ML estimates (not first-principles results).

With ML-r2SCAN+U, we obtain for Ca₂MnSn₂O₈ [No. 12] a spontaneous magnetization of 0.01 T.

With ML-r2SCAN, we obtain for Ba5Ta5Cu2SbP4 [F-43m] a ρ_0 × λ of 49 ×10⁻¹⁶ Ω m².

Calculations on La₃B₂Al₄ [No. 12] with ML-r2SCAN yield an atomization energy per atom of 4.7 eV per atom.

With ML-r2SCAN, we obtain for Mg₆RuGa₂ [No. 189] a stiffness matrix element C11 of 120 GPa.

With ML-r2SCAN+rVV10, we obtain for the (110) facet of Pb₄MgSeS₄ [No. 87] a mean tensile surface stress (τ_11 + τ_22)/2 of 0.2 N/m.

Calculations on Mg₅Sc₅Co₈Ag₂ [No. 42] with ML-r2SCAN yield an imaginary part of the interband dielectric function at 3 eV of 13.

With ML-r2SCAN, we obtain for Ca₂Zn₁₅Au₂ [No. 166] an imaginary part of the interband dielectric function at 0.5 eV of 154.

With ML-r2SCAN+rVV10, we obtain for La₈As₃S₅ [No. 166] a T_Debye of 310 K.

Calculations on Al8CuAs4Au3Se2S6 [I-4m2] with ML-r2SCAN+rVV10 yield an in-plane electron effective mass m*_ab of 0.21 m_0.

With ML-r2SCAN, we obtain for Y₂Rh₄NiSb [No. 166] a product of resistivity and electron mean free path along the most favourable axis of 24 ×10⁻¹⁶ Ω m².

Calculations on V₂Rh₉Ir [No. 123] with ML-r2SCAN yield a v_m of 4.0 km s⁻¹.

Calculations on Rb3GaF6 [Fmm2] with ML-r2SCAN yield a density of states effective mass of holes of 22 m_0.

Calculations on Ca3Fe2P3 [Cmcm] with ML-r2SCAN yield a lowest plasmon frequency of 16 eV.

Calculations on KNaSiO₃ [No. 33] with ML-r2SCAN + spin-orbit coupling yield a r2SCAN+SOC band gap of 4.7 eV.

With ML-r2SCAN, we obtain for Np₁₅SnP₂S₁₂ [No. 143] a reflectance at the dip minimum of 30 %.

Calculations on RaZn(CO3)F2 [P63/m] with ML-r2SCAN yield a cohesive energy including spin-orbit coupling of 5.2 eV per atom.